Calculated results with some random noise added

- diamond-cubic Ge (Fd-3m), Bi on Ge's site next to P on Ge's site: approximate HSE binding energy (positive if they attract) (between neutral defects) 0.49 eV